ML estimates for possibly hypothetical materials (not first-principles results).

[ML-r2SCAN+rVV10] SiB3(100)/BaS(100) interface (remark: this method failed a lab check): work of interfacial separation = 1.30 J/m2
[ML-r2SCAN+rVV10] SrO(100)/CuGaSe2(101) interface (remark: this method failed a lab check): work of interfacial separation = 0.57 J/m2
[ML-r2SCAN+rVV10] PtS2(0001)/CdTe(110) interface (remark: this method failed a lab check): work of interfacial separation = 0.21 J/m2
[ML-r2SCAN+rVV10] NbB2(0001)/TaBO4(110) interface (remark: this method failed a lab check): work of interfacial separation = 2.57 J/m2
[ML-r2SCAN+rVV10] TiB(001)/BaZnO2(01-12) interface (remark: this method failed a lab check): work of interfacial separation = 2.84 J/m2
[ML-r2SCAN+rVV10] Sr2B2O5(001)/tetragonal GeO2(100) interface (remark: this method failed a lab check): work of interfacial separation = 0.99 J/m2
[ML-r2SCAN+rVV10] Co2Si(101)/MgTi2O5(001) interface (remark: this method failed a lab check): work of interfacial separation = 1.56 J/m2
[ML-r2SCAN+rVV10] TiC(100)/CaPdF6(01-12) interface (remark: this method failed a lab check): work of interfacial separation = 1.57 J/m2
[ML-r2SCAN+rVV10] Mn2Au(110)/Ge2As2Te5(0001) interface (remark: this method failed a lab check): work of interfacial separation = 1.09 J/m2
[ML-r2SCAN+rVV10] P6322 SrTa4O11(11-20) on Pm-3m Ni3Si(111), fit 2 (remark: this method failed a lab check): work of interfacial separation = 1.55 J/m2
[ML-r2SCAN+rVV10] Ba3Nb2O8(0001)/MgTe2O5(001) interface (remark: this method failed a lab check): work of interfacial separation = 0.68 J/m2
[ML-r2SCAN+rVV10] RbF(100)/SrTa4O11(10-12) interface (remark: this method failed a lab check): work of interfacial separation = 0.89 J/m2
[ML-r2SCAN+rVV10] LiPb(11-20)/SrF2(110) interface, coincidence cell 4 (remark: this method failed a lab check): work of interfacial separation = 0.68 J/m2
[ML-r2SCAN+rVV10] NiAs(10-10)/MgSiN2(120) interface (remark: this method failed a lab check): work of interfacial separation = 1.34 J/m2
[ML-r2SCAN+rVV10] ZnSiO3(100)/CdTe(110) interface (remark: this method failed a lab check): work of interfacial separation = 0.67 J/m2
[ML-r2SCAN+rVV10] Cr2AlC(0001)/Si3C(110) (P-4m2) [diamond structure (100)] interface (remark: this method failed a lab check): work of interfacial separation = 4.22 J/m2